# Estimates from a network trained on simulations (not calculations)

Crystal  Space group  Theory  Remark  Estimated band gap [eV]
CsRb2TmSc2Te6  I4/mcm, No. 140  ML-HSE06+D3  4f levels left out  1.62
Sr2Ca2AlF11  Cmc21, No. 36  ML-DD-r²SCANH with spin-orbit coupling  -  11.26
Ca3InCl2F6  C2/m, No. 12  ML-HSE06  -  2.56
C5H7N11O6  P-1, No. 2  ML-HSE06  -  3.14
TlKGeBr6  P312, No. 149  ML-HSE06  -  2.30
NdYAsPSe6  R3m, No. 160  ML-GW (G0W0@r²SCAN)  4f levels left out  1.84
PtAl7F24  P-1  ML-HSE06  -  3.09
Ba4Pu3Tl2Te2I9  C2/m, No. 12  ML-HSE06  -  1.64
InSe2  P-1, No. 2  ML-DD-RSH-CAM with spin-orbit coupling  -  1.39
Mn5Be12HO19  C2221, No. 20  ML-HSE06  -  4.00
ReB3O8  Amm2, No. 38  ML-HSE06  -  4.31
ordered Ba0.75Ca0.25S  Pc, No. 7  ML-G0W0 with spin-orbit coupling  -  3.76